Please note that all values here are machine-learned estimates of the indicated method's results, not actual calculations or measurements. Some random noise has been added.

For an overlayer of Ag(111) on LaGaO3(010) with F at a coverage of 1/3 ML at the buried interface (remark: not checked against measurements), ML-DFT-r2SCAN gives the work of separation as 1.5 J/m².
The relaxed separation work that ML-DFT-r2SCAN assigns to the Al(001)/MgB2(10-11) junction incorporating a sheet density of 5.9e14 N atoms per cm² (remark: not checked against measurements) is 2.16 J/m².
The work of separation (relaxed, with the impurity staying on whichever surface gives the lower energy) for the Ir(111)/Nb2O5(110) junction incorporating S impurities at 5.4e14 cm⁻² (remark: not checked against measurements), according to ML-DFT-r2SCAN, is 0.13 J/m².
With the ML-r2SCAN+rVV10 functional, the relaxed adhesion energy (work per area to split the interface, minimized over which surface keeps the impurity) for the Li(110)/N-terminated Ta2N(-12-11) interface after the addition of S at an areal density of 2.0 nm^-2 (remark: this method has passed no lab check, and failed one on pairs that react) works out to 2.4 J/m².
The short answer is that the ML-DFT-r2SCAN interfacial work of separation for the Mg(0001)/Sc2O3(110) stack with Cl at a dose of 4.4e14 cm^-2 between the layers (remark: not checked against measurements) is 0.6 J/m².
The interfacial work of separation (both surfaces relaxed, impurity retained by the one that binds it more strongly) for a layer of Pt(111) on a substrate of LaInO3(001) with O at an areal density of 12.3 nm^-2 sandwiched between them (remark: not checked against measurements), according to ML-DFT-r2SCAN, is 0.61 J/m².
The relaxed film-substrate work of separation that ML-r2SCAN+rVV10 assigns to Sn(100) deposited over H at 1.25 monolayer coverage on YF3(010) (remark: this method failed a lab check: a work of adhesion's change between two substrates) is 0.5 J/m².
ML-r2SCAN+rVV10 | a layer of Cu(111) on a substrate of MoSi-terminated Mo3Si(001) with H at a coverage of 0.59 ML sandwiched between them (remark: this method has passed no lab check, and failed one on pairs that react) | relaxed work of separation (cost per unit area of detaching the film, with the impurity on the more favourable face) | 2.13 J/m²
